{"compound": "interface between MgAu and diamond(111)", "method": "ML-r2SCAN with HSE06 band edges", "remark": "this method failed a lab check", "electron barrier [eV]": 4.25}
{"compound": "Hf-doped Cu at 400 K", "method": "ML-r²SCAN", "free energy of segregation to grain boundaries [eV]": -0.88}
{"compound": "melt-quenched amorphous Y-Si-Sc-O-N (cation ratio Y:Si:Sc = 57:35:8, N/(N+O) = 0.3)", "method": "ML-HSE06", "remark": "a learned potential made the glass", "predicted gap with tail states [eV]": 4.12}
{"compound": "(100)-oriented tin(II) sulfide surface", "space_group": "Pnma, orthorhombic", "method": "ML-BEEF-vdW, on RPBE's structures", "adsorption energy of CO by BEEF-vdW [eV]": -0.03}
{"compound": "NbIr on GaAs(001)", "method": "ML-r²SCAN", "interface energy [J/m²]": 1.04}
{"compound": "indium(III) arsenide", "space_group": "P6_3mc, hexagonal", "system": "substitutional boron on the arsenic site (BAs)", "method": "ML-HSE06", "remark": "further charges may be stable", "transition level above valence band (+1/0) [eV]": 0.01}
{"compound": "(100)-oriented CdZnO2 surface", "space_group": "Pna2_1, orthorhombic", "method": "ML-r2SCAN+rVV10", "ionization potential [eV]": 5.78}
{"compound": "melt-quenched amorphous HfBTeOx (Hf:B:Te = 52:39:9)", "method": "ML-r2SCAN+rVV10", "remark": "a learned potential made the glass", "density [g/cm³]": 6.54}
{"compound": "SnZnF4", "space_group": "C2, monoclinic", "method": "ML-r²SCAN", "electronic permittivity by r2SCAN": 3.04}
{"compound": "(01-12)-oriented AlScTe3 surface", "space_group": "R-3, rhombohedral", "method": "ML-r²SCAN", "ionization potential [eV]": 5.54}
{"compound": "Cd4ZnTe5", "space_group": "I-4", "system": "(210) surface", "method": "ML-r²SCAN", "ionization potential [eV]": 5.51}
{"compound": "Cu3Be on an a-Al2O3 substrate", "method": "ML-r²SCAN", "remark": "a learned potential made the glass; this method failed a lab check", "effective work function [eV]": 4.07}